Values estimated by a neural network for real and hypothetical materials:

Crystal & Space group & Case & Theory & Remark & Result \\
\hline
tetragonal AgAlCd2S4 & I-4 & (211)-oriented surface, from the bulk band edges & ML-r2SCAN & - & ionization energy 6.30 eV \\
Pt (platinum) & - & Mn at infinite dilution & ML-r2SCAN & - & heat of solution with respect to the pure elemental solute -2.15 eV \\
tetragonal MgSc6Zr & P4/mmm & - & ML-r2SCAN & - & ħω_p 1.91 eV \\
Ni2Si(001) [Pnma] on top of YF3(010) [Pnma] & - & - & ML-r²SCAN+rVV10 & this method failed a lab check & ideal work of separation (W_sep) 0.55 J/m2 \\
Cr2AlC(0001) [P6_3/mmc] on top of BaTiO3(100) [P4mm] & - & - & ML-r²SCAN+rVV10 & this method failed a lab check & ideal work of separation (W_sep) 2.83 J/m2 \\
Ir(001) bonded to monoclinic tungsten trioxide-type WO3(010) & - & - & ML-r²SCAN+rVV10 with HSE06 band edges & - & n-type Schottky barrier height 0.05 eV \\
monoclinic Cu2In2La & P2_1/m & - & ML-r2SCAN & - & ħω_p 4.35 eV \\
HfSi(210) [Pnma]/AgI(110) [F-43m] & - & - & ML-r²SCAN+rVV10 with HSE06 band edges & this method failed a lab check & n-type Schottky barrier height 0.79 eV \\
tetragonal ordered In0.6Ga0.4 & P4/mbm & (100)-oriented surface & ML-r2SCAN & - & WF 4.07 eV \\
a-Ti0.54La0.34Ta0.06Ge0.06O1.86 & - & - & ML-r²SCAN+rVV10 & a learned potential made the glass & formation energy per atom (E_form) -3.41 eV atom⁻¹ \\
monoclinic MnNaNdO6W & P2_1 & (100)-oriented surface, from the bulk band edges & ML-r2SCAN & 4f levels left out & ionization energy 4.26 eV \\
Ti8C5(01-12) [R-3m]/NdN(100) [Fm-3m] & - & - & ML-r²SCAN+rVV10 with HSE06 band edges & this method failed a lab check; 4f levels left out & n-type Schottky barrier height -0.50 eV \\
tetragonal GeInN4ScZn2 & P4/mmm & - & ML-r2SCAN & - & shear modulus μ 69 GPa \\
RuS2(100) [Pa-3]/C(110) [Fd-3m] heterojunction, lattice match 4 & - & - & ML-r²SCAN+rVV10 with HSE06 band edges & - & Ev(film) - Ev(substrate) -0.12 eV \\
monoclinic H2BClF3·H2Cl & P2_1/c & - & ML-r²SCAN+rVV10 & - & enthalpy of formation -1.49 eV atom⁻¹ \\
AgBi2CuO2Se2 & I-4 & - & ML-r²SCANh & - & optical permittivity ε_opt 10.5 \\
CaMoO4(001) [I4_1/a]/Ba3GeO(010) [Pnma] heterojunction, lattice match 2 & - & - & ML-r²SCAN+rVV10 with HSE06 band edges & - & Ev(film) - Ev(substrate) -4.54 eV \\
a-Si0.65Mg0.27Al0.08O1.69 & - & - & ML-HSE06 & a learned potential made the glass & predicted bandgap with tail states 5.55 eV \\
tetragonal PdTiW2 & P4/nmm & - & ML-r²SCAN, quasi-harmonic to first order & - & r2SCAN-calculated average linear thermal expansivity at T = 300 K 6.6 ppm/°C \\
monoclinic Al9Dy4Mn3Y2 & C2/m & (001)-oriented surface & ML-r2SCAN & - & surface energy γ 1.45 J/m2 \\
hexagonal GaPrZn & P6_3/mmc & - & ML-r²SCANh & 4f levels left out & predicted band-gap energy 0.00 eV \\
Ni4B3 on AlN(10-10) & - & - & ML-r2SCAN & - & interface energy 2.17 J/m2 \\
P-6m2 TaN(10-10) on P42/mnm TiO2(110) & - & - & ML-r²SCAN+rVV10 with HSE06 band edges & this method failed a lab check & n-type Schottky barrier height 0.69 eV \\
Cd3MnFe4Mo4O16 & C2 & - & ML-r²SCAN+U & - & predicted band-gap energy 1.36 eV \\
monoclinic MoO6Sr2Y & P2_1/c & Y–Mo antisite pair, charge: 0 & ML-r²SCAN+U & - & ΔE for site exchange of a nearby atom pair 1.39 eV \\
monolayer BiOBr on ZrN(100) & - & - & ML-r²SCAN+rVV10 with HSE06 band edges & this method failed a lab check & n-type Schottky barrier height -0.87 eV \\
RuAl2(111) [Fddd]/AlInAs2(112) [P-4m2] [zincblende (110)] heterojunction & - & - & ML-r²SCAN+rVV10 with HSE06 band edges & - & Ev(film) - Ev(substrate) 1.13 eV \\
triclinic Nb2O18P4Pb3 & P-1 & K(Pb) & ML-DD-RSH-CAM & further charges may be stable & (0/-1) acceptor level above the valence band 1.68 eV \\
orthorhombic AlCScTe & Pna2_1 & - & ML-r2SCAN & - & average LTC at 300 K excluding isotope scattering, from r2SCAN Boltzmann transport calculations 8.6 W m⁻¹ K⁻¹ \\
hexagonal GaInO3 & P6_3/mmc & Ni(Ga) & ML-r²SCAN with HSE06 band edges & further charges may be stable & (0/-1) acceptor level above the valence band 2.09 eV \\
Sc2Nb5Ga3Al20 & Cmmm & - & ML-r2SCAN & - & predicted band-gap energy 0.00 eV \\
rhombohedral ordered Cr2Se1.5S1.5 & R3 & V(S), defect formation energy minimized over growth conditions & ML-r²SCAN with HSE06 band edges & further charges may be stable & formation energy with the Fermi level at midgap 1.70 eV \\